All values below are estimates from a machine-learned model of what the named method would give, not calculations or measurements. Some random noise has been added.

The surrogate r2SCAN value of the dopant segregation energy for amorphous Al2O3 on Si(001) with an extra Zr atom between lattice sites at the interface (remark: an idealized interface; a learned potential made the glass) is -2.1 eV.
With surrogate r2SCAN, the segregation energy (final minus initial energy as the dopant leaves the semiconductor interior for the best interface site) for Sc on SiGe(110) with an extra Zn atom between lattice sites at the interface (remark: an idealized interface) is -2.8 eV.
Estimated interface segregation energy (referenced to the dopant inside the semiconductor, negative if the best interface site attracts it) for C on the Si sublattice at the junction of ScGa and SiGe(001) (remark: an idealized interface) (surrogate r2SCAN): about -0.2 eV.
We consider the RuO2/Ge(001) heterointerface hosting an extra vanadium atom between lattice sites (remark: an idealized interface), for which the surrogate r2SCAN interface segregation energy is -5.69 eV.
Surrogate r2SCAN | substitutional In at the interface that Si(111) forms with TaN (remark: an idealized interface) | minimum segregation energy (interface minus semiconductor interior, at the most favourable site) | about -1.53 eV
At the surrogate r2SCAN level, the interfacial segregation energy (energy at the preferred interface site, taking the semiconductor interior as zero) for the Ga-on-Ge substitution at the interface of TaC on Ge(110) (remark: an idealized interface) is -0.3 eV.
For the dopant segregation energy (positive if the dopant prefers the semiconductor interior to every interface site) of an interstitial Nb atom sitting between the RhSi film and the Ge(110) surface (remark: an idealized interface), surrogate r2SCAN yields -3.2 eV.
Within surrogate r2SCAN, the segregation energy for one Nb atom in an interstitial position located at the SiGe(110)/C49-TiSi2 (C49) boundary (remark: an idealized interface) comes to -2.8 eV.
The best-site segregation energy (interface minus semiconductor interior) that surrogate r2SCAN assigns to the GdSi2/Ge(001) interface with interstitial Zn (remark: an idealized interface) is -2.0 eV.
We report the surrogate r2SCAN segregation energy per dopant atom for one N atom in an interstitial position in the interfacial region of amorphous Hf0.9Si0.1O1.45N0.36/SiGe(001) (remark: an idealized interface; a learned potential made the glass) as about -1.71 eV.
Note that the surrogate r2SCAN segregation energy for B on a host lattice site at the buried interface of Zr5Ge3-covered Si(001) (remark: an idealized interface) is about -1.4 eV.
